Values estimated by a neural network for known or invented materials (not first-principles results).

With ML-r2SCAN with HSE06's shift, we obtain for melt-quenched amorphous titanium magnesium silicon oxide (Mg/(Ti+Mg+Si) = 0.38, Si/(Ti+Mg+Si) = 0.19) (remark: a learned potential made the glass; this method failed a lab check) a predicted Tauc optical gap of 4.38 eV.
Calculations on the junction between SrSnO3 and SrHf0.5Ge0.5O3 (substrate: BaTi0.25Ge0.75O3(001)) with an ML model of a dielectric-dependent hybrid+SOC (remark: this method failed a lab check) yield an Ec(SrHf0.5Ge0.5O3) - Ec(SrSnO3) of 2.65 eV.
With ML-r2SCAN+rVV10, we obtain for NaGa2AsSe2 (I-4m2) (temperature: 300) a r2SCAN-BTE orientationally averaged lattice thermal conductivity at 300 K in the isotopically pure limit of 5.1 W m-1 K-1.
With ML-r2SCAN+rVV10, we obtain for La4OsCl4 (P1) a predicted band-gap energy of 0.43 eV.
With ML-HSE06+SOC, we obtain for the junction between In0.1875Al0.0625Ga0.75As and In0.5Al0.1875Ga0.3125P (substrate: InP(001)) (remark: this method failed a lab check) an Ev(In0.1875Al0.0625Ga0.75As) - Ev(In0.5Al0.1875Ga0.3125P) of 0.43 eV.
Calculations on LaAlV2O8 (P-3m1) with ML-r²SCAN yield a high-frequency dielectric constant ε∞ of 3.81.
Calculations on a neutral arsenic vacancy in BaCuAsS3 (Pbam) (arsenic-rich environment) with ML-r²SCAN yield a defect formation enthalpy ΔHf of 1.74 eV.
Calculations on Ga2GeSe5 (Imm2) with ML-r2SCAN+rVV10 yield an enthalpy of formation of -0.51 eV per atom.